Surrogate-model predictions

compound  symmetry  case  theory  remark  result
baddeleyite (ZrO2)  -  pair made of a N interstitial and Zr-site Ta  surrogate HSE06  shallow levels aren't counted  transition level above valence band (0/-1) 3.3 eV
α-Al2O3  R-3c  pair made of a Li interstitial and an O monovacancy  ML-HSE06  -  binding energy (positive if they attract) (between neutral defects) 2.6 eV
diamond cubic Si  -  pair made of a Be interstitial and a Sb substitutional  ML-estimated HSE06  -  binding energy (positive if they attract) (Sb_Si(+1) + Be_i(0) → Sb_Si–Be_i(+1)) 0.37 eV
m-HfO2  -  pair made of a N interstitial and a K interstitial  ML-predicted HSE06  shallow levels aren't counted  transition level below conduction band (+2/0) 3.42 eV
diamond-cubic Ge  Fd-3m  pair made of a Fe interstitial and a N substitutional  estimated HSE06  -  binding energy (positive if they attract) (N_Ge(-1) + Fe_i(+1) → N_Ge–Fe_i(0)) 1.4 eV
wurtzite GaN  -  pair made of a N antisite on the Ga site and Ga-site Mn  ML-predicted HSE06  -  binding energy (positive if they attract) (Fermi level at the valence band's top) -0.48 eV
wurtzite ZnO  P6_3mc  pair made of Zn-site Si and O-site P  ML-estimated HSE06  -  binding energy (positive if they attract) (between neutral defects) 2.44 eV
cubic BAs  -  pair made of a Li interstitial and As-site Te  surrogate HSE06  shallow levels aren't counted  transition level above valence band (+2/0) 1.59 eV
monoclinic Ga2O3  -  pair made of a Na interstitial and Ga-site La  surrogate HSE06  -  binding energy (positive if they attract) (La_Ga(0) + Na_i(+1) → La_Ga–Na_i(+1)) 0.14 eV
4H-SiC  -  pair made of Si-site Ti and C-site Al  surrogate HSE06  shallow levels aren't counted  transition level below conduction band (+2/+1) 2.81 eV
HfZrO4  Pc  pair made of a N interstitial and Hf-site Zn, an ordered alloy  estimated HSE06  shallow levels aren't counted  transition level above valence band (0/-1) 2.61 eV
2H-MoS2  P6_3/mmc  pair made of a Cu interstitial and S-site F  surrogate HSE06  -  binding energy (positive if they attract) (between neutral defects) 0.89 eV
InP  F-43m  Mn migration by the vacancy mechanism, zinc-blende, on In's site, paired with a vacancy of In, charge +1  ML-HSE06  -  migration barrier 2.14 eV
zincblende GaP  F-43m  pair made of a Ga monovacancy and Ga-site Zr  ML-HSE06  shallow levels aren't counted  transition level above valence band (0/-1) 0.5 eV
Si2N2O  Cmc21  P on N's site next to interstitial Fe  ML-estimated HSE06  shallow levels aren't counted  transition level above valence band (+2/+1) 0.84 eV
wurtzite AlN  P6_3mc  pair made of a Ni interstitial and a K interstitial  ML-estimated HSE06  shallow levels aren't counted  transition level above valence band (+3/+2) 0.64 eV
hexagonal La2O3  -  pair made of La-site W and O-site N  estimated HSE06  -  binding energy (positive if they attract) (N_O(+5) + W_La(+3) → N_O–W_La(+8)) -1.15 eV
cuprite (Cu2O)  -  pair made of a Mn interstitial and a F interstitial  ML-predicted HSE06  -  binding energy (positive if they attract) (between neutral defects) 2.18 eV
alpha-quartz SiO2  P3221  interstitial K next to interstitial O  surrogate HSE06  -  binding energy (positive if they attract) (Fermi level at the conduction band's bottom) 0.6 eV
InGaZnO4  P2/m  Be on Zn's site next to Y on Zn's site, an ordered alloy  surrogate HSE06  -  binding energy (positive if they attract) (between neutral defects) 0.23 eV
zincblende GaAs  -  pair made of As-site I and an As antisite on the Ga site  ML-predicted HSE06  -  binding energy (positive if they attract) (As_Ga(0) + I_As(+2) → As_Ga–I_As(+2)) 0.73 eV
rutile TiO2  -  As_{i} diffusion, singly negative  estimated r2SCAN  -  migration barrier 1.07 eV
rutile SnO2  P4_2/mnm  pair made of Sn-site P and O-site Cl  estimated HSE06  -  binding energy (positive if they attract) (Cl_O(+1) + P_Sn(+1) → Cl_O–P_Sn(+2)) 0.02 eV